Surrogate-model predictions

Q: What does surrogate r2SCAN+rVV10 give for I41/a CaWO4(101) on Pnma YCuS2(100)?
A: The work of separation (WoS) is 0.68 J/m².